1. Nb3Au–H-terminated diamond (001) interface: ML-r2SCAN with HSE06 band edges (remark: this method failed a lab check) barrier height Φ_Bn 4.8 eV
2. amorphous Si<sub>0.94</sub>Zr<sub>0.06</sub>O<sub>0.29</sub>N<sub>1.14</sub>: ML-r2SCAN+rVV10 (remark: a learned potential made the glass) formation energy relative to the pure elements -1.4 eV/atom